La5Si3/AlGaN2(10-10)
functional: ML-r²SCAN with HSE06 band edges
remark: this method failed a lab check
electron barrier: 1.71 eV

Sc3Si5 on CdSe(10-10)
functional: ML-r²SCAN with HSE06 band edges
remark: this method failed a lab check
electron barrier: -0.31 eV

PdSn4 on β-Ga2O3(001)
functional: ML-r²SCAN with HSE06 band edges
remark: this method failed a lab check
electron barrier: 0.95 eV

ZrGa2/AlN(000-1)
functional: ML-r²SCAN with HSE06 band edges
remark: this method failed a lab check
electron barrier: 2.39 eV

Mg3La/InGaP2(110)
functional: ML-r²SCAN with HSE06 band edges
remark: this method failed a lab check
electron barrier: 0.69 eV

Sc2Pt/AlGaAs2(110)
functional: ML-r²SCAN with HSE06 band edges
remark: this method failed a lab check
electron barrier: 0.66 eV

YPt2 on H-terminated diamond(111)
functional: ML-r²SCAN with HSE06 band edges
remark: this method failed a lab check
electron barrier: 3.85 eV

NbNi3 on CdZnTe2(001)
functional: ML-r²SCAN with HSE06 band edges
remark: this method failed a lab check
electron barrier: 0.86 eV

Hf5Ge3/GaN(0001)
functional: ML-r²SCAN with HSE06 band edges
remark: this method failed a lab check
electron barrier: 0.42 eV

LaRu2 on 6H-SiC(000-1)
functional: ML-r²SCAN with HSE06 band edges
remark: this method failed a lab check
electron barrier: 1.27 eV

AuPb2/Si(111), with Al segregated at the interface
functional: ML-r²SCAN with HSE06 band edges
remark: this method failed a lab check
electron barrier: 0.72 eV

TaNi2/AlSb(001)
functional: ML-r²SCAN with HSE06 band edges
remark: this method failed a lab check
electron barrier: 1.03 eV

LaSi/6H-SiC(000-1)
functional: ML-r²SCAN with HSE06 band edges
remark: this method failed a lab check
electron barrier: 1.83 eV

Hf2Si on diamond(111)
functional: ML-r²SCAN with HSE06 band edges
remark: this method failed a lab check
electron barrier: 4.12 eV

TiNi2Ga on 3C-SiC(001)
functional: ML-r²SCAN with HSE06 band edges
remark: this method failed a lab check
electron barrier: 0.53 eV

CrB/AlP(001)
functional: ML-r²SCAN with HSE06 band edges
remark: this method failed a lab check
electron barrier: 0.69 eV

Nb2Se/InAlP2(001)
functional: ML-r²SCAN with HSE06 band edges
remark: this method failed a lab check
electron barrier: 1.09 eV

Hf2Au on Si(111), with segregated La
functional: ML-r²SCAN with HSE06 band edges
remark: this method failed a lab check
electron barrier: 0.30 eV

Ca5Si3/InGaAs2(001)
functional: ML-r²SCAN with HSE06 band edges
remark: this method failed a lab check
electron barrier: -0.25 eV

WIr3/InGaAs2(001)
functional: ML-r²SCAN with HSE06 band edges
remark: this method failed a lab check
electron barrier: -0.01 eV

NbN on CdTe(001)
functional: ML-r²SCAN with HSE06 band edges
remark: this method failed a lab check
electron barrier: 0.48 eV

WGe2 on AlGaN2(10-10)
functional: ML-r²SCAN with HSE06 band edges
remark: this method failed a lab check
electron barrier: 1.56 eV

PtSn2/SiGe(110)
functional: ML-r²SCAN with HSE06 band edges
remark: this method failed a lab check
electron barrier: 0.83 eV

YPd3 on O-terminated diamond(001)
functional: ML-r²SCAN with HSE06 band edges
remark: this method failed a lab check
electron barrier: 3.91 eV

Pt2Ge/AlN(10-10)
functional: ML-r²SCAN with HSE06 band edges
remark: this method failed a lab check
electron barrier: 2.89 eV

NbNi3/SiGe(110)
functional: ML-r²SCAN with HSE06 band edges
remark: this method failed a lab check
electron barrier: 0.64 eV

Er on AlN(0001)
functional: ML-r²SCAN with HSE06 band edges
remark: this method failed a lab check; 4f levels left out
electron barrier: 2.15 eV

YNi/CdSe(0001)
functional: ML-r²SCAN with HSE06 band edges
remark: this method failed a lab check
electron barrier: -0.54 eV

WNi4/AlSb(001)
functional: ML-r²SCAN with HSE06 band edges
remark: this method failed a lab check
electron barrier: 1.06 eV

LaSi/GaN(10-10)
functional: ML-r²SCAN with HSE06 band edges
remark: this method failed a lab check
electron barrier: 0.92 eV

Pt3In/GaN(0001)
functional: ML-r²SCAN with HSE06 band edges
remark: this method failed a lab check
electron barrier: 1.45 eV

Rh3Se8/Ge(110)
functional: ML-r²SCAN with HSE06 band edges
remark: this method failed a lab check
electron barrier: 0.47 eV